Surrogate-model predictions

When cubic Fe(110) grown on orthorhombic InS(100) is calculated with ML-r2SCAN+rVV10 (remark: this method failed a lab check: work of separation), the work of separation W$_{sep}$ is 2.32 J/m^2. We ran ML-r2SCAN+rVV10 on Fm-3m Cu(100) on R-3c Ti2O3(0001) and found that its work of separation W$_{sep}$ is 1.99 J/m^2. When cubic YIr$_{2}$(111) grown on cubic InTe(100) is calculated with ML-r2SCAN+rVV10, the work of separation W$_{sep}$ is 2.55 J/m^2. We ran ML-r2SCAN+rVV10 on Pm-3m MgAu(110) on Fm-3m K2Se(111) (remark: this method failed a lab check: work of separation) and found that its work of separation W$_{sep}$ is 0.48 J/m^2. When Fd-3m LaMg2(100) on F-43m AlSb(100) is calculated with ML-r2SCAN+rVV10 (remark: this method failed a lab check: work of separation), the work of separation W$_{sep}$ is 2.42 J/m^2. When a Cd(0001) coating on MoO$_{3}$(100) is calculated with ML-r2SCAN+rVV10 (remark: this method failed a lab check: a work of adhesion's change between two substrates), the work of separation W$_{sep}$ is 0.61 J/m^2. We ran ML-r2SCAN+rVV10 on cubic YN(100) grown on rhombohedral BaTiF$_{6}$(11-20) and found that its work of separation W$_{sep}$ is 0.75 J/m^2. When cubic LaRu$_{2}$(100) grown on orthorhombic BaTiO$_{3}$(100) is calculated with ML-r2SCAN+rVV10 (remark: this method failed a lab check: work of separation), the work of separation W$_{sep}$ is 2.59 J/m^2.